# Learned estimates of DFT results for known or invented materials

We ran ML-r²SCAN with HSE06's shift on W₂₇.₃In₂.₆Nb₂.₆O₁₈.₂N₄₉.₃ glass (remark: a learned potential made the glass; this method failed a lab check) and found that its estimated Tauc gap is 2.68 eV. We ran ML-r²SCAN with HSE06's shift on silicon-arsenic-tellurium-selenium glass (6 at.% Si, 49 at.% As, 20 at.% Te and 25 at.% Se) (remark: a learned potential made the glass; this method failed a lab check) and found that its estimated Tauc gap is 1.05 eV.